Surrogate-model predictions

{"compound": "δ-Ni₂Si(100)/hexagonal ZrB₂(11-20) interface", "method": "ML-r2SCAN+rVV10", "interfacial work of separation [J/m^2]": 4.19}
{"compound": "Cr(110)/CoSi(110) (FeSi structure)", "method": "ML-r2SCAN+rVV10", "remark": "this method has passed no lab check, and failed one on pairs that react", "interfacial work of separation [J/m^2]": 3.72}
{"compound": "tetragonal TaMoN(001)/rhombohedral MoB₂(10-14) interface", "method": "ML-r2SCAN+rVV10", "interfacial work of separation [J/m^2]": 2.45}
{"compound": "cubic V₃Sb(100)/CsCl-type LiTl(100) interface", "method": "ML-r2SCAN+rVV10", "interfacial work of separation [J/m^2]": 2.2}
{"compound": "P-3m1 HfSe2(0001) on Fm-3m SrSe(100)", "method": "ML-r2SCAN+rVV10", "interfacial work of separation [J/m^2]": 0.35}
{"compound": "Pm-3m Ti3AlN(110) on R-3m RbTbS2(10-14)", "method": "ML-r2SCAN+rVV10", "remark": "this method failed a lab check: work of separation", "interfacial work of separation [J/m^2]": 1.99}
{"compound": "C2/m NbSb2(20-1) on Fd-3m Bi2Ir2O7(100)", "method": "ML-r2SCAN+rVV10", "interfacial work of separation [J/m^2]": 1.41}
{"compound": "Na(110)/Mo₂C(110) (ζ-Fe2N structure)", "method": "ML-r2SCAN+rVV10", "remark": "this method has passed no lab check, and failed one on pairs that react", "interfacial work of separation [J/m^2]": 1.38}
{"compound": "I41md NbP(001) on P-3m1 ZrTe2(0001)", "method": "ML-r2SCAN+rVV10", "interfacial work of separation [J/m^2]": 1.88}
{"compound": "half-Heusler LiAlGe(110)/zinc-blende AlSb(110) interface", "method": "ML-r2SCAN+rVV10", "interfacial work of separation [J/m^2]": 1.64}
{"compound": "cubic InAs(110)/hexagonal BN(0001) interface", "method": "ML-r2SCAN+rVV10", "interfacial work of separation [J/m^2]": 0.26}
{"compound": "Pm-3m YMg(110) on P63/mmc Ti2GaN(0001)", "method": "ML-r2SCAN+rVV10", "interfacial work of separation [J/m^2]": 3.08}
{"compound": "L12 VIr₃(110)/rhombohedral NaScO₂(0001) interface", "method": "ML-r2SCAN+rVV10", "remark": "this method failed a lab check: work of separation", "interfacial work of separation [J/m^2]": 0.79}
{"compound": "Hf(0001) on WO2(111) (tugarinovite structure)", "method": "ML-r2SCAN+rVV10", "remark": "this method has passed no lab check, and failed one on pairs that react", "interfacial work of separation [J/m^2]": 3.45}
{"compound": "Fddd TiSi2(001) on Pmmn Cu3Sn(100)", "method": "ML-r2SCAN+rVV10", "interfacial work of separation [J/m^2]": 2.56}
{"compound": "orthorhombic Ag₃Sn(100)/β-Ba₂TiO₄(001) interface", "method": "ML-r2SCAN+rVV10", "remark": "this method failed a lab check: work of separation", "interfacial work of separation [J/m^2]": 0.68}